Estimates, from a fitted model

Columns: ML-estimated bulk modulus [GPa]; ML-estimated thermal conductivity [W/(m K)]
I6Li2Pt: 18 1.0
Ca0.3Ba2.7MoNbO8.5 (space group R-3m): 80 1.2
Re4(As2O)3: 100 7.6
FeN₂O₆: 27 2.9
Cr₁₂Ga₅: 140 8
Ba2NiH6: 36 9
H₂N₂O₂Rb₂SeTe₄: 16 0.65
GeMo: 200 10
Cl₂Te: 15 1.2
BaMo₁₈O₃₈Tc₃: 180 5.1
Al₃Ga₇: 65 63
Co2Au: 170 52
Ag₃Ni: 120 150
HfI₄O₁₂: 36 1.4
BrCdF: 40 1.6
AuO₄Ta: 110 6.1
Cs4Hf3Te16: 21 0.54
La₂Se₅Sn: 66 0.9
N₂Nb: 340 31
C₂TaTi: 290 42
AlCoFeRu: 200 25
Re₀.₆W₀.₄: 350 28
orthorhombic AlCoO₃ (space group Pnma, orthorhombic): 240 11
MoC (space group P-6m2): 360 140
CrS₂: 59 13
Co₂O₃: 240 17
O₃Rb₄S₄V₂: 22 1.0
NiYb₂: 42 4.0
AsOsSm: 140 6.3
Co₀.₈₂V₀.₁₈: 190 27
NSnZr₂: 160 24
MnH₇Ru₃C₅: 80 9